Rough figures, taken from calculations and perturbed at random

approximate HSE06 predicts that magnesium on the hafnium site beside calcium on the hafnium site in monoclinic HfO2 (remark: the host may rearrange around Ca_Hf–Mg_Hf(0); the host may rearrange around Ca_Hf(0); the host may rearrange around Mg_Hf(+2)) has a binding energy (Fermi level at the host's own trapped hole's level) of 0.4 eV.